Neural-network predictions for possibly hypothetical materials (not simulated directly).

When La2V3Co4Ge2Se (C2/m) is calculated with ML-r²SCAN, the G-modulus is 59 GPa.
When Ta0.66Ti0.34O1.753N0.385 glass is calculated with ML-r²SCAN+rVV10 (remark: a learned potential made the glass), the elastic modulus is 120 GPa.
We ran ML-r²SCAN on a (11-21)-oriented Sr4CaFe5CoSi5 surface (P63/mcm) and found that its E_vac − EF is 3.16 eV.
When SrMnSi3O9 (P-6c2) is calculated with ML-r²SCAN+U (remark: without LO-TO splitting), the highest Γ-point phonon frequency is 1125 cm⁻¹.